- gold, isolated Ag solute atom: ML-DFT (r2SCAN) heat of solution ΔH_sol from the pure element -0.20 eV
- hafnium metal (No. 194), isolated Ge solute atom: ML-DFT (r2SCAN) heat of solution ΔH_sol from the pure element -0.63 eV